Rough figures, taken from calculations and perturbed at random

| Crystal | Space group | System | Method | Remark | Migration barrier (in all three dimensions) [eV] |
|---|---|---|---|---|---|
| SiGe | F-43m | La interstitial, q = +3, ordered zinc-blende | approximate r2SCAN | In r2SCAN, at the highest saddle, a mostly empty level lies below the host's valence edge, so the defect may not quite hold this charge there; At the highest saddle the closed shell isn't the lowest electronic state | 1.37 |